| Compound | Symmetry | Theory | Cohesive energy (E_coh) [eV atom⁻¹] |
|---|---|---|---|
| CaNb₆Sn | #63 | ML-r2SCAN meta-GGA | 5.55 |
| Ba₇GdAlZrTi₆O₂₄ | #160 | ML-r2SCAN meta-GGA | 6.55 |
| CsKGa₂O₄ | #2 | ML-r2SCAN+rVV10 | 4.41 |
| SrAs | #187 | ML-r2SCAN+rVV10 | 3.71 |
| Cr3SiB4 | Pmmm | ML-r2SCAN meta-GGA | 5.34 |
| YZn2Sc3Se8 | R-3m | ML-r2SCAN+rVV10 | 4.63 |
| Zr3Rh2PdZn2Al | Amm2 | ML-r2SCAN meta-GGA | 5.05 |
| BeZrTe | Cmcm | ML-r2SCAN+rVV10 | 4.86 |